Rough figures, taken from calculations and perturbed at random.

With the approximate r²SCAN (Ansatz, unrelaxed, k points: 4) functional, the ΔΦBn for the B-on-Ge defect in atomic layer 4 (site 3, next to 2 Ge and 2 Si atoms) of the Si0.5Ge0.5/amorphous Ti0.50(Si,Ge)0.50 junction, sample 1 works out to about 0.71 eV.
Checked the approximate HSE06 (VASP, unrelaxed) ΔΦBn for the Sb-on-Si defect in atomic layer 5 (site 4, next to 4 Si atoms) of the Si/amorphous Ti0.50Si0.50 junction, sample 14 and got about -0.7 eV.
Within approximate r²SCAN (VASP, relaxed), the ΔΦBn for Ga for Ge in plane 5 (site 8, with 1 Ge and 3 Si as neighbours) at a contact of amorphous Ti0.50(Si,Ge)0.50 on Si0.5Ge0.5, wide sample 3 comes to about 0.27 eV.
Within the approximate r²SCAN (Ansatz, on VASP's structure) approximation, the ΔΦBn for Se_Si at the a-Ti0.62(Si,Ge)0.38/Si0.5Ge0.5 contact (sample 2, plane 2, site 3, neighbors: 1 Ti, 2 Ge, 2 Si) takes the value -0.01 eV.
For Se for Ge in plane 3 (site 3, with 1 Ti, 1 Ge and 2 Si as neighbours) at a contact of amorphous Ti0.62(Si,Ge)0.38 on Si0.5Ge0.5, sample 3, the ΔΦBn at the approximate r²SCAN (VASP, relaxed) level of theory is -0.35 eV.
The table lists the approximate r²SCAN (VASP, relaxed) ΔΦBn for the Ga-on-Si defect in atomic layer 3 (site 4, next to 4 Si atoms) of the Si/amorphous Ti0.50Si0.50 junction, sample 14 as 0.3 eV.
The approximate r²SCAN (Ansatz, on VASP's structure, k points: 4) ΔΦBn for sample 1 of Si0.5Ge0.5 contacted by amorphous Ni0.50(Si,Ge)0.50 with the Si atom at site 2 of plane 2 (adjacent to 2 Ge and 2 Si) replaced by Ga is 0.26 eV.
The predicted ΔΦBn for the Ga-on-Ge defect in atomic layer 2 (site 3, next to 2 Ge and 2 Si atoms) of the Si0.5Ge0.5/amorphous Ti0.33(Si,Ge)0.67 junction, sample 2, using approximate r²SCAN (Ansatz, on VASP's structure), is about 0.3 eV.
Using approximate r²SCAN (VASP, unrelaxed, cells: 2), we find that the ΔΦBn for P_Si at the a-Ti0.50Si0.50/Si interface (wide sample 6, layer 1, site 5, nearest neighbors: 1 Ti, 4 Si) is about -0.13 eV.
For the Sb-on-Si defect in atomic layer 4 (site 1, next to 4 Si atoms) of the Si/amorphous Ti0.50Si0.50 junction, sample 11, the ΔΦBn at the approximate r²SCAN (VASP, relaxed) level of theory is about -0.48 eV.
